Approximate values from a learned model for known or invented materials (not simulated directly)

With ML-r2SCAN, we obtain for amorphous SiO2/HfO2 with an oxide layer of 75% La and 25% Nd (remark: a learned potential made the glass; this method failed a lab check; the HfO2 is largely crystalline) a threshold shift of -0.63 V.